Machine-learning estimates, not calculations

formula	symmetry	case	theory	result
YOF	-	Ca substituting Y and migrating via a Y vacancy [-4], rhombohedral	ML-r2SCAN	migration barrier 2.81 eV
Y3Al5O12	-	Zr interstitial with charge +4, garnet	surrogate r2SCAN	activation energy for migration 1.73 eV
YF3	Pnma	Hf migration by the interstitial mechanism, orthorhombic, charge 0	ML-estimated HSE06	migration energy 1.27 eV
ZnTe	F-43m	interstitial silicon diffusion, zinc-blende, charge +2	estimated r2SCAN	migration energy 0.74 eV